These calculated values have been blurred a little, so none is exact

Q: What does approximate DFT-HSE06 give for the vacancy-F pair (V_O–F_O) in hafnium dioxide (HfO2) (Pca2_1)?
A: The E_bind (positive = bound) for F_O^+ + V_O^2+ -> (F_O-V_O)^3+ is -0.12 eV.